{"formula": "Ge7ZrS16", "sg": "P1", "case": "neutral missing Ge atom, under germanium-rich conditions", "xc": "ML-DFT (r2SCAN)", "formation energy E_f [eV]": 1.9}
{"formula": "Nb2Si", "sg": "I4/mcm", "case": "neutral missing Si atom, under silicon-rich conditions", "xc": "ML-DFT (r2SCAN)", "formation energy E_f [eV]": 3.7}
{"formula": "Mg5Te4Se", "sg": "P3m1", "case": "neutral missing Se atom, under selenium-rich conditions", "xc": "ML-DFT (r2SCAN)", "formation energy E_f [eV]": 4.4}
{"formula": "CsRbLiPO4", "sg": "Pnma", "case": "neutral missing O atom, under oxygen-rich conditions", "xc": "ML-DFT (r2SCAN)", "formation energy E_f [eV]": 5.2}
{"formula": "Ca3Mg2Zn7", "sg": "R-3m", "case": "neutral missing Ca atom, under calcium-rich conditions", "xc": "ML-DFT (r2SCAN)", "formation energy E_f [eV]": 1.9}
{"formula": "HfMoN2", "sg": "Pnma", "case": "neutral N vacancy, N-rich", "xc": "ML-DFT (r2SCAN)", "formation energy E_f [eV]": 2.0}
{"formula": "Ce2Sc5C9", "sg": "C2/m", "case": "neutral missing C atom, under carbon-rich conditions", "xc": "ML-DFT (r2SCAN)", "formation energy E_f [eV]": 1.1}
{"formula": "TiGe3O8", "sg": "Immm", "case": "neutral O vacancy, O-rich", "xc": "ML-DFT (r2SCAN)", "formation energy E_f [eV]": 4.7}
{"formula": "K4HfNb4GeO16", "sg": "C2/m", "case": "neutral missing O atom, under oxygen-rich conditions", "xc": "ML-DFT (r2SCAN)", "formation energy E_f [eV]": 4.5}
{"formula": "BeFe2Al6O12", "sg": "R-3m", "case": "neutral O vacancy, O-rich", "xc": "ML-r²SCAN+U", "formation energy E_f [eV]": 6.6}
{"formula": "Mg4Sb2O9", "sg": "P-1", "case": "neutral missing O atom, under oxygen-rich conditions", "xc": "ML-r²SCAN+U", "formation energy E_f [eV]": 3.8}
{"formula": "KAc(NH2)4", "sg": "C2/c", "case": "neutral missing N atom, under nitrogen-rich conditions", "xc": "ML-DFT (r2SCAN)", "formation energy E_f [eV]": 1.4}
{"formula": "SrSi2In", "sg": "Fm-3m", "case": "neutral Si vacancy, Si-rich", "xc": "ML-DFT (r2SCAN)", "formation energy E_f [eV]": -0.4}
{"formula": "Sr3TeO6", "sg": "P21/c", "case": "neutral missing Sr atom, under strontium-rich conditions", "xc": "ML-DFT (r2SCAN)", "formation energy E_f [eV]": 9.4}
{"formula": "Rb2Ti4O9", "sg": "C2/m", "case": "neutral O vacancy, O-rich", "xc": "ML-DFT (r2SCAN)", "formation energy E_f [eV]": 5.6}
{"formula": "Pd6ON5", "sg": "C2/m", "case": "neutral missing N atom, under nitrogen-rich conditions", "xc": "ML-DFT (r2SCAN)", "formation energy E_f [eV]": 0.0}
{"formula": "LiMn2(IO4)2·2H2O", "sg": "P1", "case": "neutral O vacancy, O-rich", "xc": "ML-r²SCAN+U", "formation energy E_f [eV]": 1.4}
{"formula": "Y2MgHfO6", "sg": "P21/c", "case": "neutral O vacancy, O-rich", "xc": "ML-DFT (r2SCAN)", "formation energy E_f [eV]": 7.1}
{"formula": "Pd4AsS7", "sg": "P21", "case": "neutral missing S atom, under sulfur-rich conditions", "xc": "ML-r²SCAN+rVV10", "formation energy E_f [eV]": 1.1}
{"formula": "Pd2Co2In3", "sg": "Cmcm", "case": "neutral missing In atom, under indium-rich conditions", "xc": "ML-DFT (r2SCAN)", "formation energy E_f [eV]": 1.4}
{"formula": "Mn2Ag9Pd9CO24", "sg": "I4/mmm", "case": "neutral missing Pd atom, under palladium-rich conditions", "xc": "ML-DFT (r2SCAN)", "formation energy E_f [eV]": 2.2}
{"formula": "NaGaGe", "sg": "P63/mmc", "case": "neutral missing Ga atom, under gallium-rich conditions", "xc": "ML-DFT (r2SCAN)", "formation energy E_f [eV]": 1.6}
{"formula": "Y2Si2O7", "sg": "Fd-3m", "case": "neutral missing Y atom, under yttrium-rich conditions", "xc": "ML-DFT (r2SCAN)", "formation energy E_f [eV]": 13.5}
{"formula": "Mn2CrGe", "sg": "F-43m", "case": "neutral missing Ge atom, under germanium-rich conditions", "xc": "ML-DFT (r2SCAN)", "formation energy E_f [eV]": 1.6}
{"formula": "Ba3Ge2Fe2", "sg": "Immm", "case": "neutral missing Ba atom, under barium-rich conditions", "xc": "ML-DFT (r2SCAN)", "formation energy E_f [eV]": 1.6}
{"formula": "InAl7As8", "sg": "F-43m", "case": "neutral missing As atom, under arsenic-rich conditions", "xc": "ML-DFT (r2SCAN)", "formation energy E_f [eV]": 4.0}
{"formula": "MgGa2SiO6", "sg": "P21/c", "case": "neutral missing Si atom, under silicon-rich conditions", "xc": "ML-DFT (r2SCAN)", "formation energy E_f [eV]": 13.8}
{"formula": "Rb2NiSe3", "sg": "P-1", "case": "neutral missing Se atom, under selenium-rich conditions", "xc": "ML-r²SCAN+rVV10", "formation energy E_f [eV]": 1.1}
{"formula": "Li2Pa3HgIr3S14", "sg": "P-1", "case": "neutral Pa vacancy, Pa-rich", "xc": "ML-r²SCAN+rVV10", "formation energy E_f [eV]": 7.6}
{"formula": "Ti3Cr2Si3", "sg": "C2/m", "case": "neutral missing Si atom, under silicon-rich conditions", "xc": "ML-DFT (r2SCAN)", "formation energy E_f [eV]": 2.9}
{"formula": "Nb7Ge", "sg": "P21/m", "case": "neutral missing Ge atom, under germanium-rich conditions", "xc": "ML-DFT (r2SCAN)", "formation energy E_f [eV]": 3.4}
{"formula": "SrGa2SiN4", "sg": "I-42m", "case": "neutral N vacancy, N-rich", "xc": "ML-DFT (r2SCAN)", "formation energy E_f [eV]": 3.7}